{"compound": "Sc2Ag2P6S13", "space_group": "C2", "system": "(010) surface, from the bulk band edges", "method": "ML-r2SCAN+rVV10", "ionization potential [eV]": 6.11}
{"compound": "Ag2SiTeO6", "space_group": "R3", "method": "ML-DFT (r2SCAN)", "shear modulus [GPa]": 26.9}
{"compound": "In0.3125Ga0.6875As/In0.5625Ga0.4375P on InP(001)", "method": "ML-HSE06 + SOC", "remark": "this method failed a lab check", "electron barrier from the first layer into the second [eV]": 0.44}
{"compound": "LaInO3/Ba0.5Pb0.5ZrO3 heterostructure (substrate: Sr0.5Pb0.5Sn0.75Ti0.25O3(001))", "method": "an ML model of a dielectric-dependent hybrid + SOC", "remark": "this method failed a lab check", "electron barrier from the first layer into the second [eV]": -0.45}
{"compound": "Zr (0001)/BeAl2O4 (100) stack", "method": "ML-r2SCAN+rVV10 with HSE06 band edges", "electron barrier [eV]": 4.10}
{"compound": "rhombohedral YNbAlC3", "space_group": "R3m, no. 160", "method": "ML-DFT (r2SCAN)", "shear modulus [GPa]": 109}
{"compound": "ZrBi on ZnO(10-10)", "method": "ML-r2SCAN with HSE06 band edges", "remark": "this method failed a lab check", "electron barrier [eV]": -0.44}
{"compound": "triclinic C26H22O10", "space_group": "P-1, no. 2", "system": "(010)-oriented surface", "method": "ML-DFT (r2SCAN)", "ionization potential [eV]": 5.43}
{"compound": "1L-BiOBr/Pd (110) interface", "method": "ML-r2SCAN+rVV10 with HSE06 band edges", "remark": "this method failed a lab check", "electron barrier [eV]": -0.22}
{"compound": "orthorhombic Al5In2Ga3As10", "space_group": "Cmc21, no. 36", "method": "ML-DFT (r2SCAN)", "bulk modulus [GPa]": 71}
{"compound": "monoclinic Ni3TeW2O12", "space_group": "C2/m, no. 12", "method": "ML-HSE06, on the structure from r2SCAN", "electronic permittivity in HSE06": 4.29}
{"compound": "hexagonal Mg3RhPt2In3", "space_group": "P-62m, no. 189", "method": "ML-DFT (r2SCAN)", "plasma frequency [eV]": 4.92}